Surrogate-model predictions

NbRu(110) on a Cs2S3(110) substrate
functional: surrogate r2SCAN+rVV10
remark: this method failed a lab check: work of separation
interface separation energy: 1.56 J/m2

In(101) on a cubic PbTiO3(100) substrate
functional: surrogate r2SCAN+rVV10
remark: this method failed a lab check: work of separation
interface separation energy: 0.66 J/m2

NiSb(0001) on a TaO2(100) substrate
functional: surrogate r2SCAN+rVV10
interface separation energy: 1.59 J/m2

YPt2(110) on a ZrIr3(100) substrate
functional: surrogate r2SCAN+rVV10
interface separation energy: 3.81 J/m2

LaSe(100) on a Mg3Sb2(01-11) substrate
functional: surrogate r2SCAN+rVV10
remark: this method failed a lab check: work of separation
interface separation energy: 0.7 J/m2

I4/mmm SnF4(001) on Fdd2 Sr3As4(110)
functional: surrogate r2SCAN+rVV10
interface separation energy: 1.1 J/m2

PtCoO2(0001) on a TaTe2(20-1) substrate
functional: surrogate r2SCAN+rVV10
interface separation energy: 2.53 J/m2

P6/mmm LaCu2(10-11) on P-3m1 Ta2C(0001)
functional: surrogate r2SCAN+rVV10
interface separation energy: 3.24 J/m2

I-42d AgInSe2(110) on Fm-3m Li2Se(110)
functional: surrogate r2SCAN+rVV10
interface separation energy: 0.89 J/m2

ScAlN2(010) [wurtzite (10-10)] on a BeS(100) substrate
functional: surrogate r2SCAN+rVV10
interface separation energy: 2.68 J/m2

Ti(0001) on a K2PdCl4(001) substrate
functional: surrogate r2SCAN+rVV10
remark: this method failed a lab check: work of separation
interface separation energy: 2.37 J/m2

VTc(110) on a TiO(001) substrate
functional: surrogate r2SCAN+rVV10
interface separation energy: 3.66 J/m2

ThNi2(10-10) on a Hf5Al3N(10-11) substrate
functional: surrogate r2SCAN+rVV10
interface separation energy: 4.74 J/m2

Cmc21 WP2(010) on P63/mmc Mo2GaC(0001)
functional: surrogate r2SCAN+rVV10
interface separation energy: 3.56 J/m2

YH2(111) on a Ni3Si(111) substrate
functional: surrogate r2SCAN+rVV10
interface separation energy: 2.51 J/m2

Fe4N(111) on an ilmenite-type CaSnO3(0001) substrate
functional: surrogate r2SCAN+rVV10
remark: this method failed a lab check: work of separation
interface separation energy: 1.28 J/m2